Machine-learning estimates, not calculations

bcc Cs(110) on a trigonal SrMg2As2(0001) substrate was studied in ML-r²SCAN+rVV10 (remark: this method failed a lab check: work of separation), where its ideal work of separation (W_sep) equals 0.3 J/m^2.
cubic SrTiO3(110) on a cubic NaBr(100) substrate was studied in ML-r²SCAN+rVV10, where its ideal work of separation (W_sep) equals 0.4 J/m^2.
Cmcm ZrSi2(010) on Pnma ZrGe(010) was studied in ML-r²SCAN+rVV10, where its ideal work of separation (W_sep) equals 2.9 J/m^2.
Within ML-r²SCAN+rVV10, trigonal Ta2C(0001) on a trigonal Pr2O2S(0001) substrate (remark: this method failed a lab check: work of separation) is found to have an ideal work of separation (W_sep) of 2.1 J/m^2.
tetragonal ZnF2(100) on an ε-GaSe(0001) substrate was studied in ML-r²SCAN+rVV10, where its ideal work of separation (W_sep) equals 0.3 J/m^2.
cubic SrO(100) on a monoclinic ZnV2O6(10-1) substrate was studied in ML-r²SCAN+rVV10, where its ideal work of separation (W_sep) equals 0.6 J/m^2.
body-centered cubic W(100) on a CrB-type TaB(111) substrate was studied in ML-r²SCAN+rVV10, where its ideal work of separation (W_sep) equals 5.7 J/m^2.
Imm2 Cu2GeTe3(101) on P4/nmm BiOF(001) was studied in ML-r²SCAN+rVV10 (remark: this method failed a lab check: work of separation), where its ideal work of separation (W_sep) equals 0.4 J/m^2.
Fm-3m Pt(111) on I4/m Ba2CaWO6(110) was studied in ML-r²SCAN+rVV10 (remark: this method failed a lab check: work of separation), where its ideal work of separation (W_sep) equals 1.4 J/m^2.
P-6m2 NbN(10-10) on I4/mmm KrF2(112) was studied in ML-r²SCAN+rVV10 (remark: this method failed a lab check: work of separation), where its ideal work of separation (W_sep) equals 2.7 J/m^2.
tetragonal Zr2Si(101) on a Mn5Si3-type Y5Si3(10-10) substrate was studied in ML-r²SCAN+rVV10, where its ideal work of separation (W_sep) equals 2.9 J/m^2.
Within ML-r²SCAN+rVV10, W5Si3-type W5Si3(101) with an Ag(111) overlayer (remark: this method has passed no lab check, and failed one on pairs that react) is found to have a separation work of 2.5 J/m^2.
Within ML-r²SCAN+rVV10, P63/mmc BaAgSb(10-10) on P-1 Mg2V2O7(001) is found to have an ideal work of separation (W_sep) of 0.7 J/m^2.
Within ML-r²SCAN+rVV10, pyroxene-type BiGaO3(001) on an α-B6O(01-12) substrate is found to have an ideal work of separation (W_sep) of 2.4 J/m^2.
cubic GaSb(111)B on an orthorhombic PdP2O6(210) substrate was studied in ML-r²SCAN+rVV10, where its ideal work of separation (W_sep) equals 1.1 J/m^2.
cubic LiBr(110) on a tetragonal BaTiO3(110) substrate was studied in ML-r²SCAN+rVV10, where its ideal work of separation (W_sep) equals 1.2 J/m^2.